Calculated results with some random noise added

formula	symmetry	case	theory	remark	result
4H-SiC	-	Cl on C's site next to P on C's site	approximate HSE06	Cl_C–P_C(+4) may not be converged	transition level above valence band (+4/+3) 1.29 eV
zinc-blende SiGe	-	P_Ge-V_Si pair, an ordered alloy	approximate HSE06	-	thermodynamic charge transition level (+1/0) from the valence band 0.02 eV
wurtzite GaN	-	Mn_Ga-Li_i pair	approximate HSE06	-	defect-pair binding energy for Mn_Ga(-1) + Li_i(+1) → Mn_Ga–Li_i(0) 0.84 eV
monoclinic HfO2	-	Ti_Hf-N_i complex	approximate HSE06	Ti_Hf–N_i(+5) may not be converged; Ti_Hf–N_i can rearrange into a lower defect; N_i can rearrange into a lower defect	stabilization energy of the pair in Ti_Hf(+1) + N_i(+3) + h⁺ → Ti_Hf–N_i(+5) 1.41 eV
wurtzite AlN	-	Ge occupying one Al site adjacent to N at an interstitial site	approximate HSE06	-	binding energy for all-neutral constituents 3.57 eV
β-Ga2O3	-	Be-on-Ga substitution adjacent to a single Ti atom replacing Ga	approximate HSE06	the host may rearrange around Be_Ga–Ti_Ga(+2)	ε(+2/+1) − E_V -0.24 eV
ZnO	P63mc	+5 state of Ta interstitial, wurtzite	approximate r2SCAN	In r2SCAN a form with the displaced host atom further from the guest, or the host further rearranged, lies up to 0.8 eV below the lowest compact form	migration energy (within the (0 0 1) plane) 1.46 eV
alpha-Al2O3	R-3c	O atom at an interstitial site beside interstitial H	approximate HSE06	-	distance of the +2/+1 level below the conduction band 7.34 eV
HfZrO4	Pc	Si at a Hf site beside Ga replacing a Hf atom, an ordered alloy	approximate HSE06	the host may rearrange around Ga_Hf–Si_Hf(+2); the host may rearrange around Ga_Hf(+1)	reaction energy gain for Ga_Hf(+1) + Si_Hf(+1) → Ga_Hf–Si_Hf(+2) 0.07 eV
hafnon, HfSiO4	-	substitutional B on the Si sublattice next to La replacing a Hf atom	approximate HSE06	-	fixed-charge binding energy (q = -2) -0.07 eV
diamond	-	aluminum in place of one carbon atom paired with aluminum at a carbon site	approximate HSE06	-	binding energy associated with Al_C(0) + Al_C(+1) → Al_C–Al_C(+1) 3.3 eV
In2O3	Ia-3	Be_In bound to a nearest-neighbour In vacancy carrying total charge -4, bixbyite	approximate HSE06	The guest and the vacancy have formal charges of one sign, so they may repel, and be kept together only by the definition	migration barrier (in all three dimensions) 1.64 eV
monoclinic ZrO2	P21/c	Al on Zr's site next to N on O's site	approximate HSE06	Al_Zr–N_O(+4) has rearranged away from the named sites	binding energy of the complex formed via Al_Zr(0) + N_O(+4) → Al_Zr–N_O(+4) 2.98 eV
zinc-blende ZnSe	-	complex of chlorine in place of one selenium atom and indium on the zinc site	approximate HSE06	-	energy released by the reaction Cl_Se(+1) + In_Zn(+1) → Cl_Se–In_Zn(+2) -0.6 eV
diamond cubic Si	Fd-3m	Zn-on-Si substitution and one Si atom in an interstitial position on neighbouring sites	approximate HSE06	Zn_Si–Si_i(+1) has rearranged away from the named sites; Zn_Si–Si_i(0) has rearranged away from the named sites	location of ε(+1/0) above the valence band edge 0.27 eV
beta-Si3N4	P63/m	O atom occupying a N site paired with a missing Si atom	approximate HSE06	the host may rearrange around O_N–v_Si(0); O_N–v_Si can rearrange into a lower defect; the host may rearrange around O_N(0); v_Si can rearrange into a lower defect	neutral-state association energy 5.04 eV